| compound | symmetry | method | remark | result |
|---|---|---|---|---|
| Ba2Zn3InGe4 | P-4m2 | ML-r²SCAN | - | reflectance (650 nm) 52 % |
| As2K2MgOS6 | P-42_1m | ML-r²SCAN | - | predicted least direct gap 2.5 eV |
| CuInMg2Se4 | I-42m | ML-HSE06+D3 | - | volume 24 Å³ per atom |
| Ho2I9Na3 | R-3c | ML-r2SCAN+rVV10 | - | electron mass (in the ab plane) 2.8 m_e |
| BiFS2Sr | P4/nmm | ML-r2SCAN shifted to the HSE06 gap with spin–orbit coupling | - | refractive index at long wavelengths 3.8 |
| PuRb2S3 | P-1 | ML-r2SCAN+rVV10 | - | cohesive energy 4.1 eV/atom |
| CrO4Sr | Cmcm | ML-r2SCAN shifted to the HSE06 gap | - | birefringence at long wavelengths 0.07 |
| F8Pb2Zr | Pnma | ML-r²SCAN | - | strongest infrared line 324 cm-1 |
| Br3LaN3O18Sm | R3 | ML-r2SCAN+rVV10 | 4f levels left out | gap slope with pressure 19 meV/GPa |
| Ba8Br9Cl3F3H | Pmma | ML-r2SCAN+rVV10 | - | predicted least direct gap 4.6 eV |
| Ga2Ge2N4W9 | P-62m | ML-r²SCAN | - | resistivity times mean free path 17 ×10⁻¹⁶ Ω m² |
| IrMg2WZn4 | P-3m1 | ML-r²SCAN | - | sunlight absorbed by an opaque piece 46 % |
| O3PbTe | Pnma | ML-r2SCAN+rVV10 | - | elastic constant (C12) 35 GPa |
| Sc8Ti | I4/mmm | ML-r²SCAN | - | volume 25 Å³ per atom |
| AlGeSc2 | Amm2 | ML-r²SCAN | - | sunlight absorbed by an opaque piece 51 % |
| Al4C4Cu3Nb3Ti2 | P3m1 | ML-r²SCAN | - | rms Fermi velocity 3.9 ×10⁵ m/s |